Surrogate-model predictions

monoclinic HfO2 (P21/c), Cd on Hf's site next to interstitial Co by ML-estimated HSE => complex binding energy (Cd(Hf)[2−] + Co(i)[+] → (Cd(Hf)–Co(i))[−], positive means attraction) 0.95 eV